Task: estimate the ML-r²SCAN result for Nb3Zn2Si in Fmmm.
Answer: plasma frequency along the direction where it is highest 3.79 eV

Task: estimate the ML-r²SCAN result for RhNiYSi2 in I-4m2.
Answer: energy of formation including the spin-orbit interaction -1.01 eV/atom

Q: What does ML-r2SCAN+rVV10 give for ZnSi2O5 in Cmme?
A: The density is 3.08 g/cm3.

Q: What does ML-r2SCAN+rVV10 give for Cu3Sn6O2 in I4/mmm?
A: The stiffness coefficient c44 is 14.9 GPa.

Q: What does ML-r²SCAN give for Mo2Al3 in P4/nmm?
A: The spectral width of the indefinite-permittivity range is 0.000 eV.

Task: estimate the ML-r²SCAN result for RhZr3S2 in I4mm.
Answer: maximum phonon gap width Δω_max 25 cm⁻¹

Task: estimate the ML-r²SCAN result for RhMnMo in Imma.
Answer: fraction of daylight transmitted by a 10-nm-thick film 10.8 %

Q: What does ML-r²SCAN give for SnAl3Y2 in Pmm2?
A: The stiffness coefficient c11 is 139 GPa.

Task: estimate the ML-r2SCAN+rVV10 result for As4MnIrSe2 in P2/m.
Answer: volume 19.7 A^3/atom

Q: What does ML-HSE06+SOC give for Hg0.625Cd0.375Se/In0.6875Ga0.3125As on GaSb(110)?
A: The estimated Eg(Hg0.625Cd0.375Se) is 0.269 eV.

Q: What does ML-r²SCAN give for Pt2NiV in Pmmn?
A: The energy of formation including the spin-orbit interaction is -0.47 eV/atom.

Q: What does ML-r2SCAN+rVV10 give for Hg2SbClF6 in P-1?
A: The estimated Eg^dir (with SOC) is 2.96 eV.

Q: What does ML-r²SCAN give for Au3Mn2 in P4/nmm?
A: The ρλ product along the best axis is 13.7 ×10⁻¹⁶ Ω m².

Task: estimate the ML-r²SCAN result for MoBa16Te7O40 in P-1.
Answer: ΔE to next CB 0.10 eV

Task: estimate the ML-r2SCAN+SOC result for C4H6Hg2Mo4N6O13 in P-1.
Answer: linear spin-splitting coefficient for holes 0.0000 eV Å

Task: estimate the ML-r2SCAN+SOC result for ZrCs4Te4 in P42/nmc.
Answer: SOC-induced conduction-band spin splitting 0.0 meV

Task: estimate the ML-r2SCAN+SOC result for C10H16O in P21.
Answer: linear spin-splitting coefficient for holes 0.0006 eV Å

Task: estimate the ML-r²SCAN result for Rh3Mg4 in R-3m.
Answer: imaginary part of the interband dielectric function at 0.5 eV 41.1

Q: What does ML-r²SCAN give for Nb2Ca9Na6Sb4O27 in R32?
A: The largest longitudinal component of the piezoelectric stress tensor in any direction is 0.34 C m⁻².

Task: estimate the ML-r2SCAN+rVV10 result for P(NH3)2Br in P2.
Answer: ΔE to next CB 0.68 eV

Q: What does ML-r2SCAN+U shifted to the HSE06 gap give for BaHf2(P2Se7)2 in C2/c?
A: The Δn(λ → ∞) is 0.153.

Task: estimate the ML-r2SCAN+rVV10 result for Cu3VS4 (110) grown on Na2PtO2 (001), fit 2.
Answer: interfacial dipole energy 1.48 eV

Q: What does ML-r²SCAN give for Sn3FeIr2Ba2 in Cm?
A: The ρ × λ (worst axis) is 75 ×10⁻¹⁶ Ω m².

Q: What does ML-r2SCAN shifted to the HSE06 gap give for Zr2Ra3O7 in I4/mmm?
A: The real part of the refractive index for E ∥ c at 589 nm is 2.07.